According to ML-r²SCAN+rVV10, Ga19S15Se61Si5 glass (remark: a learned potential made the glass) has an E-modulus of 18.9 GPa.

At the ML-r²SCAN+rVV10 level, amorphous B75Hf25 oxide (remark: a learned potential made the glass) shows a density ρ of 4.06 g cm⁻³.

According to ML-r²SCAN+rVV10, monoclinic Ga4LaAc3O12 in No. 8 has a bulk modulus B_0 of 179 GPa.

At the ML-r²SCAN+rVV10 level, Bi6Te2Se4S3 in P-1 (remark: without LO-TO splitting) shows a maximum zone-center phonon frequency (no LO-TO splitting) of 250 1/cm.